Calculated results with some random noise added

When P on interstitial sites in the +5 charge state in GeO2 (rutile) is calculated with approximate r2SCAN (remark: r2SCAN's barrier changed by +0.40 eV from the smaller supercell to the larger, so it may not be converged in the cell's size), the long-range migration barrier (along [0 0 1]) is 1.87 eV.

We ran approximate HSE06 on the Cl-on-C substitution paired with a single F interstitial at nearest-neighbour distance in 4H-SiC and found that its pair binding energy at total charge +2 is 2.33 eV.

We ran approximate HSE06 on the La-on-Hf substitution adjacent to substitutional F on the O site in monoclinic HfO2 [P21/c] (remark: the host may rearrange around F_O–La_Hf(+2)) and found that its +2/+1 ionization level above the VBM is 0.02 eV.

We ran approximate HSE06 on the O_i-O_i complex in α-quartz SiO2 and found that its energy of the 0/-1 transition above the valence band top is 4.49 eV.

When a nearest-neighbor pair of a C_i interstitial and Bi in place of one Si atom in diamond cubic Si is calculated with approximate HSE06 (remark: the host may rearrange around Bi_Si–C_i(0); the host may rearrange around Bi_Si–C_i(-1)), the 0/-1 ionization level above the VBM is 0.79 eV.

We ran approximate r2SCAN on the interstitial Fe atom in charge state +2 in AlN (wurtzite) (remark: At the highest saddle the closed shell isn't the lowest electronic state; If the spin changes on the way, to 4 unpaired electrons, the barrier in r2SCAN could be as low as 1.30 eV; In HSE06 the form with 4 unpaired electrons is 0.10 eV lower, and its own barrier is 1.11 eV; If the spin changes on the way, to 2 unpaired electrons, the barrier in r2SCAN in the smaller cell could be as low as 1.97 eV) and found that its long-range migration barrier (within the (0 0 1) plane) is 3.08 eV.

When Ru(i) [+1] in Y2O3 (bixbyite, unpaired electrons: 1) is calculated with approximate HSE06 (remark: If the spin changes on the way, to 3 unpaired electrons, the barrier in r2SCAN could be as low as 2.10 eV; If the spin changes on the way, to 3 unpaired electrons, the barrier in HSE06 could be as low as 2.14 eV), the diffusion barrier (in all three dimensions) is 2.28 eV.

We ran approximate HSE06 on H at an interstitial site directly beside H at an interstitial site in bixbyite In2O3 [Ia-3] and found that its neutral-state association energy is 0.23 eV.

When the Ca-on-Zr substitution and Sc occupying one Zr site on neighbouring sites in monoclinic ZrO2 is calculated with approximate HSE06, the association energy for Ca_Zr(-2) + Sc_Zr(-1) → Ca_Zr–Sc_Zr(-3) is -0.11 eV.

We ran approximate HSE06 on a complex of substitutional strontium on the hafnium sublattice and titanium substituting for hafnium in HfZrO4 [Pc] (an ordered alloy) (remark: the host may rearrange around Sr_Hf–Ti_Hf(0)) and found that its binding energy (positive if they attract) (between neutral defects) is 0.92 eV.

When interstitial Cu atoms in the 0 charge state in BeO [P63mc] (wurtzite, unpaired electrons: 1) is calculated with approximate HSE06, the activation energy for migration (within the (0 0 1) plane) is 0.26 eV.

We ran approximate HSE06 on a nearest-neighbor pair of a missing arsenic atom and a tellurium atom occupying an arsenic site in zinc-blende GaAs (remark: Te_As–v_As can rearrange into a lower defect; v_As can rearrange into a lower defect) and found that its energy released by the reaction Te_As(+1) + v_As(+1) → Te_As–v_As(+2) is -0.27 eV.

When a complex of F at an O site and a missing Si atom in Si2N2O [Cmc21] is calculated with approximate HSE06 (remark: the host may rearrange around F_O–v_Si(+1); v_Si can rearrange into a lower defect), the defect-pair binding energy for F_O(+1) + v_Si(0) → F_O–v_Si(+1) is 3.56 eV.

We ran approximate HSE06 on S substituting for C paired with substitutional Al on the C site at nearest-neighbour distance in C [Fd-3m] and found that its fixed-charge binding energy for Al_C(-1) + S_C(+2) → Al_C–S_C(+1) is 2.54 eV.

We ran approximate HSE06 on a F_O substitution paired with substitutional Ti on the Hf sublattice in hafnon (HfSiO4) and found that its energy gain upon F_O(0) + Ti_Hf(-1) → F_O–Ti_Hf(-1) is 1.26 eV.

We ran approximate HSE06 on the W_In substitutional defect directly beside substitutional F on the O site in crystalline InGaZnO4, with Ga and Zn ordered in rows and found that its defect-pair binding energy for F_O(+1) + W_In(+1) → F_O–W_In(+2) is -0.69 eV.

When a complex of a C_N substitution and calcium replacing a gallium atom in wurtzite GaN [P63mc] is calculated with approximate HSE06, the binding energy associated with C_N(0) + Ca_Ga(-1) → C_N–Ca_Ga(-1) is 0.67 eV.

When Ti in place of one Al atom paired with an Y atom occupying an Al site in alpha-Al2O3 is calculated with approximate HSE06, the reaction energy gain for Ti_Al(0) + Y_Al(0) → Ti_Al–Y_Al(0) is -0.1 eV.

When the 0 state of the interstitial S atom in Ga2O3 [C2/m] (β-phase) is calculated with approximate HSE06, the diffusion barrier (along [0 1 0]) is 0.23 eV.

We ran approximate r2SCAN on aluminum hopping via vacancies in ZrN [Fm-3m] (rock-salt, on Zr's site, paired with a vacancy of Zr) (remark: The lowest form has the vacancy as far from the guest as the definition allows, so they may repel, and be kept together only by the definition) and found that its migration energy (in all three dimensions) is 4.63 eV.

When interstitial Co with charge +2 in CdTe (zinc-blende, unpaired electrons: 3) is calculated with approximate r2SCAN, the hopping barrier for long-range diffusion (in all three dimensions) is 0.76 eV.

When the first-neighbour pair formed by the C-on-As substitution and a vacancy on the B sublattice in zinc-blende BAs is calculated with approximate HSE06, the binding energy at E_F = the conduction band's bottom is -0.98 eV.

We ran approximate r2SCAN on interstitial In diffusion in ZnS [F-43m] (zinc-blende, charge +1) and found that its kinetic barrier to long-range diffusion (in all three dimensions) is 0.51 eV.

We ran approximate HSE06 on the +3 state of mobile interstitial La in SrTiO3 (tetragonal) (remark: In r2SCAN a form with the displaced host atom further from the guest, or the host further rearranged, lies up to 0.8 eV below the lowest compact form) and found that its migration barrier (in all three dimensions) is 2.02 eV.

When substitutional Hf on the Si site immediately neighbouring the N vacancy in beta-Si3N4 is calculated with approximate HSE06, the -2/-3 level, VBM-referenced is 5.61 eV.

When a vacant Zn site paired with a vacancy on the Zn site in zinc-blende ZnSe is calculated with approximate HSE06 (remark: v_Zn–v_Zn can rearrange into a lower defect), the charge transition level (-2/-3) below the conduction band minimum is 0.78 eV.